Estimates for ideal, clean interfaces

{"formula": "Po(100) on HfW2(110)", "xc": "ML-r2SCAN+rVV10", "work of separation per unit area [J m-2]": 2.83}
{"formula": "AgMg(110)/CdF2(110) interface", "xc": "ML-r2SCAN+rVV10", "remark": "this method failed a lab check: a work of adhesion's change between two substrates", "interface separation energy [J m-2]": 1.98}
{"formula": "RuAl(111) on ThNi2(10-10)", "xc": "ML-r2SCAN+rVV10", "work of separation per unit area [J m-2]": 5.45}
{"formula": "P21/m Ir4Si5(100) on Fm-3m SnF3(111)", "xc": "ML-r2SCAN+rVV10", "remark": "this method failed a lab check: work of separation", "work of separation per unit area [J m-2]": 1.2}
{"formula": "LiPd(0001) on Ni(100)", "xc": "ML-r2SCAN+rVV10", "work of separation per unit area [J m-2]": 3.52}